Machine-learning estimates for real and hypothetical materials (not calculations).

barium monosilicide on zinc oxide (0001) by ML-r2SCAN with HSE06 band edges (remark: this method failed a lab check) → electron injection barrier -0.77 eV
WIr3 on silicon (110) by ML-r2SCAN with HSE06 band edges (remark: this method failed a lab check) → electron injection barrier 0.60 eV
NbNi3 on diamond (100) by ML-r2SCAN with HSE06 band edges (remark: this method failed a lab check) → electron injection barrier 4.32 eV
LaIr2 on zinc oxide (000-1) by ML-r2SCAN with HSE06 band edges (remark: this method failed a lab check) → electron injection barrier 0.05 eV
YRh on O-terminated diamond (111) by ML-r2SCAN with HSE06 band edges (remark: this method failed a lab check) → electron injection barrier 4.51 eV
Ta2Ni on silicon (111) by ML-r2SCAN with HSE06 band edges (remark: this method failed a lab check) → electron injection barrier 0.51 eV
ScRe2 on germanium (100) by ML-r2SCAN with HSE06 band edges (remark: this method failed a lab check) → electron injection barrier 0.37 eV
MgCu2 on AlN(0001) by ML-r2SCAN with HSE06 band edges (remark: this method failed a lab check) → electron injection barrier 2.90 eV
Hf4CuSi4 on silicon (111) by ML-r2SCAN with HSE06 band edges (remark: this method failed a lab check) → electron injection barrier 0.35 eV
ErZn12 on Si(001) by ML-r2SCAN with HSE06 band edges (remark: this method failed a lab check; 4f levels left out) → electron injection barrier 0.34 eV
Mo3Ge on H-terminated diamond (110) by ML-r2SCAN with HSE06 band edges (remark: this method failed a lab check) → electron injection barrier 4.91 eV
Pd5In3 on silicon (111), with segregated Se by ML-r2SCAN with HSE06 band edges (remark: this method failed a lab check) → electron injection barrier 0.47 eV
Nb3In on c-BN (110) by ML-r2SCAN with HSE06 band edges (remark: this method failed a lab check) → electron injection barrier 3.00 eV
YGa2 on gallium antimonide (110) by ML-r2SCAN with HSE06 band edges (remark: this method failed a lab check) → electron injection barrier 0.28 eV
scandium diboride on beryllium telluride (110) by ML-r2SCAN with HSE06 band edges (remark: this method failed a lab check) → electron injection barrier 1.48 eV
TiCr2 on CdS(10-10) by ML-r2SCAN with HSE06 band edges (remark: this method failed a lab check) → electron injection barrier 0.14 eV